Approximate values from a learned model for real and hypothetical materials (not simulated directly):

Formula; Symmetry; System; Functional; Ionization potential (IP) [eV]
MnY2Te4(01-18) surface; R-3m, rhombohedral; from the bulk band edges; ML-r2SCAN+rVV10; 5.11
AlGaCu2O4(11-20) surface; P-3m1, trigonal; from the bulk band edges; ML-DFT-HSE06; 5.46
NiAgCl3(0001) surface; P63/mmc, hexagonal; from the bulk band edges; ML-r2SCAN+U+rVV10; 7.19
Ag5(VO4)Te; P4/nmm; (101) surface, from the bulk band edges; ML-DFT-r2SCAN; 5.30
Pd2O3(010) surface; Fdd2, orthorhombic; from the bulk band edges; ML-DFT-HSE06; 7.20
VSn2F6(100) surface; C2/c, monoclinic; from the bulk band edges; ML-r2SCAN+U; 4.29
Cu3VSe4; Pmn21; (210) surface, from the bulk band edges; ML-DFT-HSE06; 5.73
AgCaSeF(101) surface; P4/nmm, tetragonal; from the bulk band edges; ML-DFT-r2SCAN; 4.73
W2AgYO8(001) surface; C2/m, monoclinic; from the bulk band edges; ML-DFT-HSE06; 7.21
Zr3Mg2O8(311) surface; C2/m, monoclinic; from the bulk band edges; ML-DFT-r2SCAN; 7.25
HfNiY2O6(100) surface; P21/c, monoclinic; from the bulk band edges; ML-DFT-HSE06; 6.53
CuZnO3H3Cl(10-1) surface; P21/m, monoclinic; from the bulk band edges; ML-r2SCAN+rVV10; 6.00
As2TeS2; Cm; (010) surface, from the bulk band edges; ML-DFT-r2SCAN; 5.35
LaGa3O6; R3; (10-11) surface, from the bulk band edges; ML-DFT-r2SCAN; 6.89
PaBe2K3O6(10-11) surface; P-3m1, trigonal; from the bulk band edges; ML-DFT-r2SCAN; 4.13
Bi3ScTe6; R-3; (21-34) surface, from the bulk band edges; ML-DFT-HSE06; 5.28
Sr4OF6(11-20) surface; P63mc, hexagonal; from the bulk band edges; ML-DFT-HSE06; 5.84
HeSr7Te14Pb7(001) surface; Imma, orthorhombic; from the bulk band edges; ML-DFT-HSE06; 4.93
Be2Mn2CaSb2TeAs2(102) surface; P1, triclinic; from the bulk band edges; ML-DFT-HSE06; 4.71
Na2SrP2S6·8H2O; C2/c; (11-1) surface, from the bulk band edges; ML-DFT-r2SCAN; 5.85
VZr7Sr8O24(1-10) surface; P1, triclinic; from the bulk band edges; ML-DFT-HSE06; 5.35
AlZn2NaS4(001) surface; I-42m, tetragonal; from the bulk band edges; ML-DFT-HSE06; 6.35
GaCo3Cu4O8(0001) surface; R-3m, rhombohedral; from the bulk band edges; ML-r2SCAN+U; 4.66
VSnSrF6(0001) surface; P-31c, trigonal; from the bulk band edges; ML-r2SCAN+U; 3.97